ML-r²SCAN+rVV10 with HSE06 band edges gives the NbP(101)/Se(101̄0) contact (remark: this method failed a lab check) an electron barrier height of 1.10 eV.
ML-r²SCAN+rVV10 predicts that the (101̄) C₆H₆SrN₈O₄ surface in P2₁/c, #14 (from the bulk band edges) has an ionization potential (IP) of 6.91 eV.
ML-r²SCAN+rVV10 predicts that Pt(001) on TaN-ended Ta2N(11−21) (ε-Fe2N structure) (remark: this method failed a lab check) has a work of interfacial separation per unit area of 5.19 J m-2.
ML-HSE predicts that VTaO₅ in Pnma, #62 has a predicted energy gap of 3.57 eV.
ML-HSE gives a missing sulfur atom (V_S) in BeCdS₂ in P4̄m2, #115 (remark: further charges may be stable) a transition level ε(0/-) measured from the VBM of 3.06 eV.
ML-r²SCAN predicts that BiSr₂SbO₆ in R3̄, #148 (temp. 300 K) has an isotopically pure lattice thermal conductivity of 1.70 W/m-K.
ML-r²SCAN predicts that Al₃RhSc₃Ge₂ in P6̄2m, #189 has a bulk elastic modulus of 113 GPa.
ML-HSE predicts that Y₂SeS₂ in Immm, #71 has an electronic part of the relative permittivity (εel) of 5.38.
ML-r²SCAN, quasi-harmonic to first order gives Bi₄MgO₉ in P2/c, #13 a mean linear thermal expansion coefficient at 300 K from r2SCAN of 7.5 ppm/K.
ML-r²SCAN with HSE06's shift gives Ge₀.₁₂As₀.₄₉Se₀.₃₉ glass (remark: a learned potential made the glass; this method failed a lab check) a predicted Tauc band gap of 1.26 eV.
an ML model of a learned potential gives amorphous Si85La15 oxide a density of 2.80 g/cc.
ML-r²SCAN gives LaSr₂Sb₃O₁₁ in P1̄, #2 an E_f of -2.39 eV/atom.
ML-r²SCAN predicts that the (110) Mn₂Cu surface in Fm3̄m, #225 has an E_surf of 1.62 J m-2.
ML-r²SCAN predicts that the (110) GaAl₃La₂O₉ surface in Cmc2₁, #36 (from the bulk band edges) has an ionization potential (IP) of 6.69 eV.
ML-r²SCAN predicts that Sr3MnCo4Ru4Ga4 in P-43m has a shear elastic modulus of 39.2 GPa.